Approximate values from a learned model for possibly hypothetical materials.

| compound | symmetry | functional | strongest infrared line's intensity [km/mol] |
|---|---|---|---|
| V2B2O5 | Pna21 | ML-PBEsol+U | 1781 |
| Ag2W2S7 | R-3 | ML-r2SCAN | 1064 |
| monoclinic Li2GeP2O7 | P21/c, No. 14 | ML-r2SCAN+U and HSE06 | 1453 |
| rhombohedral CoFeH6 | R-3, No. 148 | ML-PBEsol+U | 2703 |
| orthorhombic Be3TeSe2 | Imm2, No. 44 | ML-r2SCAN+rVV10 and r2SCAN | 913 |
| monoclinic SrAg2GeSe2S2 | C2, No. 5 | ML-r2SCAN+rVV10 and r2SCAN | 304 |
| tetragonal Ba(AsF6)2 | P-4m2, No. 115 | ML-r2SCAN+rVV10 and r2SCAN | 782 |
| monoclinic Mg(IO3)2 | P21/c, No. 14 | ML-r2SCAN | 1168 |
| GeC4N6 | I-4m2 | ML-r2SCAN and HSE06 | 2765 |
| triclinic C19H18OS | P-1, No. 2 | ML-r2SCAN+rVV10 and r2SCAN | 1110 |
| BaHg2SnSe2S2 | C2 | ML-r2SCAN+rVV10 and r2SCAN | 346 |
| hexagonal MgSn2P2 | P63/mmc, No. 194 | ML-r2SCAN | 1696 |
| TlH2PO3 | Pna21 | ML-r2SCAN | 1376 |
| MgSb2 | P3112 | ML-r2SCAN+rVV10 and r2SCAN | 149 |
| hexagonal Tl2S2 | P-62m, No. 189 | ML-r2SCAN+rVV10 and r2SCAN | 304 |
| orthorhombic TbScO3 | Pnma, No. 62 | ML-r2SCAN | 737 |